Source of all values: a machine-learned model estimating the named method's output, not calculations or measurements. Some random noise has been added.

The short answer is that the ML-HSE06 total cluster binding energy for a vacant site bordered by three Zn and one Se in substitutional positions in germanium (remark: all defects neutral) is about 5.1 eV.
With exchange and correlation described by ML-HSE06, the binding energy (neutral pair relative to its separate neutral parts, positive if bound) for Sc at an interstitial site in the first coordination shell of a substitutional S atom in silicon is 1.2 eV.
The predicted trap binding energy (last interstitial only, all species neutral, positive if trapped) for S at an interstitial site added to a vacancy decorated with three As on adjacent substitutional sites in silicon, using ML-HSE06, is 2.15 eV.
The ML-HSE06 result for the defect-pair binding energy of the nearest-neighbour configuration of one Hf atom in place of a host Ge atom and a single In atom replacing Ge in germanium (remark: all defects neutral) is -0.1 eV.
Density functional theory with ML-HSE06 puts the binding energy (separated minus paired, all defects neutral) for the nearest-neighbour configuration of a single vanadium atom replacing Ge and one As atom in place of a host Ge atom in Ge at 1.1 eV.
In this work, the total complex binding energy (summed formation energies of the neutral constituents minus that of the neutral cluster) for the dopant-decorated vacancy Ge2Zn2V in Si (Fd-3m) at the ML-HSE06 level is about 4.7 eV.
With exchange and correlation described by ML-HSE06, the incremental interstitial binding energy for interstitial Mo held at the vacancy-dopant cluster Be3V in silicon (remark: all defects neutral) is 2.0 eV.
Going by ML-HSE06, the neutral binding energy (referenced to the two isolated neutral defects, positive if pairing is favoured) for an extra Na atom between lattice sites immediately neighbouring one B atom in an interstitial position in silicon should be about 1.4 eV.
